Machine-learning estimates, not calculations

Within ML-r2SCAN+rVV10, tetragonal PdSe(001) grown on tetragonal SnF4(001) is found to have a work of separation of 0.3 J m-2.
Within ML-r2SCAN+rVV10, Ru(0001) bonded to GeO2(101) (rutile structure) (remark: this method failed a lab check: a work of adhesion's change between two substrates) is found to have a work of separation of 2.1 J m-2.
cubic ScPt(110) grown on monoclinic MgWO4(010) was studied in ML-r2SCAN+rVV10 (remark: this method failed a lab check: work of separation), where its work of separation equals 1.1 J m-2.
trigonal Ti2O(10-10) grown on cubic Ag(111) was studied in ML-r2SCAN+rVV10, where its work of separation equals 3.2 J m-2.